Values estimated by a neural network for real and hypothetical materials (not simulated directly).

With ML-r2SCAN+rVV10, we obtain for CdIn<sub>6</sub>SnTe<sub>8</sub>Se<sub>4</sub> (P1) an isotopically pure average lattice thermal conductivity at 300 K (r2SCAN, BTE) of 1.64 W/(m·K).
Calculations on ZrFeF<sub>6</sub> (R-3) (T/K = 300) with ML-r2SCAN+U yield a lattice thermal conductivity without isotope scattering of 2.22 W/(m·K).
With ML-r2SCAN+U+rVV10, we obtain for AgVF<sub>6</sub> (P-1) (T/K = 300) a lattice thermal conductivity without isotope scattering of 1.20 W/(m·K).
Calculations on BaBe<sub>2</sub>S<sub>3</sub> (Immm) with ML-r2SCAN meta-GGA yield an isotopically pure average lattice thermal conductivity at 300 K (r2SCAN, BTE) of 4.8 W/(m·K).
With ML-r2SCAN+rVV10, we obtain for ordered Mg<sub>0.125</sub>Cd<sub>0.875</sub>Te<sub>2</sub> (P-1) an isotopically pure average lattice thermal conductivity at 300 K (r2SCAN, BTE) of 0.71 W/(m·K).
Calculations on Ca2MnO4 (I41/acd) (at 300 K) with ML-r2SCAN+U yield a lattice thermal conductivity without isotope scattering of 3.9 W/(m·K).
Calculations on ordered Si<sub>0.25</sub>Ge<sub>0.75</sub>PbO<sub>3</sub> (Pca2<sub>1</sub>) with ML-r2SCAN meta-GGA yield an isotopically pure average lattice thermal conductivity at 300 K (r2SCAN, BTE) of 0.80 W/(m·K).
With ML-r2SCAN meta-GGA, we obtain for Zr<sub>2</sub>Pt<sub>2</sub>InSb (P-4m2) (temperature: 300) an isotopically pure average lattice thermal conductivity at 300 K (r2SCAN, BTE) of 13.2 W/(m·K).